Surrogate-model predictions

estimated r²SCAN+rVV10 predicts that hexagonal ZrB$_2$(10$\bar{1}$1) on top of hexagonal Nb$_5$N$_6$(0001) has a separation work of 2.73 J/m^2.
estimated r²SCAN+rVV10 gives F-43m InP(100) on Fm-3m AgBr(110) a separation work of 1.05 J/m^2.
estimated r²SCAN+rVV10 gives CsCl-type HoHg(100) on top of tetragonal SrMoO$_4$(112) (remark: this method failed a lab check: work of separation) a separation work of 2.31 J/m^2.
estimated r²SCAN+rVV10 gives fcc Pd(111) on top of monoclinic Nb$_6$C$_5$(021) a separation work of 3.66 J/m^2.
estimated r²SCAN+rVV10 gives face-centered cubic Ag(110) on top of rhombohedral Pt$_3$Te$_4$(0001) a separation work of 1.13 J/m^2.
estimated r²SCAN+rVV10 predicts that rhombohedral LaCuO$_3$(01$\bar{1}$2) on top of cubic BeS(100) (remark: this method failed a lab check: work of separation) has a separation work of 2.25 J/m^2.
estimated r²SCAN+rVV10 gives P4/mmm SrNb4O6(001) on R-3m Ba3V2O8(0001) (remark: this method failed a lab check: work of separation) a separation work of 0.82 J/m^2.
estimated r²SCAN+rVV10 predicts that tetragonal MnAl(001) on top of hexagonal Si$_3$N$_4$(10$\bar{1}$0) (remark: this method failed a lab check: work of separation) has a separation work of 3.15 J/m^2.
estimated r²SCAN+rVV10 gives cubic HfN(100) on top of trigonal GeO$_2$(10$\bar{1}$1) (remark: this method failed a lab check: work of separation) a separation work of 2.99 J/m^2.
estimated r²SCAN+rVV10 gives β-W(100) on top of cubic MgAu(110) a separation work of 3.14 J/m^2.
estimated r²SCAN+rVV10 predicts that the interface between Ag(001) and Nb$_2$O$_5$(100) (remark: this method failed a lab check: a work of adhesion's change between two substrates) has an ideal work of separation (W$_{sep}$) of 0.87 J/m^2.
estimated r²SCAN+rVV10 predicts that Pb(111) on LaAlO3(10−14) (rhombohedral perovskite structure) (remark: this method failed a lab check: a work of adhesion's change between two substrates) has an ideal work of separation (W$_{sep}$) of 0.5 J/m^2.